Read every value below as a machine-learned estimate of what the stated method would give, not as a calculation or measurement. Some random noise has been added.

For reference, the ML-estimated r2SCAN segregation energy (final minus initial energy as the dopant leaves the semiconductor interior for the best interface site) for one Ta atom in an interstitial position located at the Si(001)/Er5Si3 boundary (remark: an idealized interface) is about -2.56 eV.
The ML-estimated HSE06 value of the binding energy (cost of moving the two defects far apart, all species neutral) for a complex of the S_i defect and the Cr_i defect at nearest-neighbour separation in zinc-blende GaSb is 1.2 eV.
Property: best-site segregation energy (interface minus semiconductor interior); system: a single Fe interstitial sitting between the Ir2Si film and the Si(111) surface (remark: an idealized interface); ML-estimated r2SCAN value: -1.6 eV.
For reference, the ML-estimated r2SCAN interfacial work of separation (both surfaces relaxed, impurity retained by the one that binds it more strongly) for NiSi2(111) (fluorite structure) coated with Ag(111), with 10.0 atoms of Mg per square nanometre at the boundary (remark: not checked against measurements) is about 1.8 J/m2.
Within ML-estimated HSE06, the neutral-pair binding energy (positive when the pair is more stable than its separate neutral parts) for the first-neighbour pair formed by S at an interstitial site and an extra Ti atom between lattice sites in Si (Fd-3m) comes to about 0.5 eV.
ML-estimated r2SCAN predicts the segregation energy (final minus initial energy as the dopant leaves the semiconductor interior for the best interface site) for an interstitial Al atom at the interface that Ge(110) forms with ZrGe (remark: an idealized interface) to be -2.61 eV.
The ML-estimated r2SCAN number for the segregation energy (negative when the best interface site is more stable than a site inside the semiconductor) of substitutional Bi at the interface between Tm and SiGe(001) (remark: an idealized interface) is about -1.6 eV.
If you need the relaxed adhesion energy (work per area to split the interface, minimized over which surface keeps the impurity) for Pt(001) on PtCoO2(11-20) (delafossite structure) with 13.9 atoms of B per square nanometre trapped beneath the film (remark: this method has passed no lab check, and failed one on pairs that react), ML-estimated r2SCAN+rVV10 gives 3.1 J/m².
Result for a single B interstitial as a nearest neighbour of Hf at an interstitial site in SiGe, ML-estimated HSE06 level, neutral binding energy (referenced to the two isolated neutral defects, positive if pairing is favoured): 1.56 eV.
Next is the interface between Mo(110) and ZrO2(210) (polar orthorhombic hafnia structure) containing an amount of N equivalent to 0.22 ML (remark: this method failed a lab check: a work of adhesion's change between two substrates), where ML-estimated r2SCAN+rVV10 puts the film-substrate work of separation (including relaxation, with the impurity remaining on the surface where it is more stable) at 1.6 J/m².
The ML-estimated r2SCAN+rVV10 result for the relaxed work of separation of the Cu(111)/β-gallia-type Ga2O3(100) interface after the addition of 1.3e15 atoms/cm² of Cl (remark: this method failed a lab check: a work of adhesion's change between two substrates) is 0.36 J/m².
For the sequential binding energy (energy with which the preformed neutral cluster holds one further neutral interstitial) for interstitial B trapped by a vacancy decorated with one In on adjacent substitutional sites in germanium, the ML-estimated HSE06 value is 4.9 eV.
